Machine-learning estimates, not calculations

platinum(111) on top of diamond-type carbon(110) by estimated r²SCAN+rVV10 (remark: this method failed its lab check) → work of separation 4.18 J/m²
Cmcm Fe3Al2Si4(021) on P42/mnm SnO2(110) by estimated r²SCAN+rVV10 (remark: this method failed a lab check: work of separation) → work of separation 2.15 J/m²